Within ML-r2SCAN, magnesium wolframate(0 1 0) surface (space group #2) is found to have an ionization potential of 7.5 eV.

Wadsley–Roth Nb₁₂WO₃₃(1 0 1̄) surface was studied in ML-r²SCAN+rVV10, where its ionization potential equals 6.4 eV.

CsAuO₂(0 1 0) surface (space group #47) was studied in ML-r2SCAN, where its ionization potential equals 2.4 eV.

Na₂NH(1 0 0) surface (space group #62) was studied in ML-r2SCAN, where its ionization potential equals 2.5 eV.

Within ML-r2SCAN, Cs₉Mn₃Br₇F₁₄(1 0 0) surface (space group #8) is found to have an ionization potential of 5.4 eV.

Within ML-r2SCAN, Ba₂FeWO₈(1 1 4) surface (space group #82) is found to have an ionization potential of 5.7 eV.

Y₁₁AlF₃₆(0 1 0) surface (space group #1) was studied in ML-r2SCAN, where its ionization potential equals 9.1 eV.

Within ML-r²SCAN+rVV10, Ca₂GeS₄(0 1 0) surface (space group #40) is found to have an ionization potential of 5.4 eV.

Within ML-r2SCAN, the (0001) surface of ScAl6N7 (space group P63) is found to have an ionization potential of 5.0 eV.

AgZnGaTe₃(1 1 0) surface (space group #20) was studied in ML-r2SCAN, where its ionization potential equals 5.4 eV.

Within ML-r2SCAN, Na₃Ca₂NbO₆(1 0 1̄) surface (space group #12) is found to have an ionization potential of 4.6 eV.

Within ML-r²SCAN+rVV10, CdZnSbBr(0 0 1) surface (space group #51) is found to have an ionization potential of 5.4 eV.